A fitted model's guesses (not first-principles results).

Calculations on AlSc₆Te₂ in P6̄2m, #189 with ML-DFT-r2SCAN yield a shear modulus of elasticity of 42.0 GPa. Calculations on Al₃Ga₂ in P3̄m1, #164 with ML-DFT-PBEsol yield an electron-phonon resistivity at 300 K of 5.6 μΩ·cm. With an ML model of a learned potential, we obtain for a-AlScSiOx (Al:Sc:Si = 63:23:14) a mass density (ρ) of 3.03 g/cc. Calculations on a-SiZnBScOx (Si:Zn:B:Sc = 41:24:25:10) with ML-r2SCAN with HSE06's shift (remark: a learned potential made the glass; this method failed a lab check) yield an estimated optical band gap (Tauc) of 5.57 eV. Calculations on 1L-WSi₂N₄ contacted by NiSi₂(111) with ML-r2SCAN+rVV10 with HSE06 band edges (remark: this method failed a lab check) yield a Φ_Bn of 1.47 eV. With ML-DFT-r2SCAN, we obtain for Ba3PaAlVCO11 in P21/c a shear modulus of elasticity of 44.9 GPa. Calculations on MgI₂(0001) with a TiB(001) overlayer with ML-r2SCAN+rVV10 (remark: this method failed a lab check) yield a work of separation W_sep of 0.43 J m⁻². With ML-r2SCAN+rVV10, we obtain for I4/m Ta4N5(100) on Fm-3m Co(111), fit 2 (remark: this method failed a lab check) a work of separation W_sep of 3.03 J m⁻².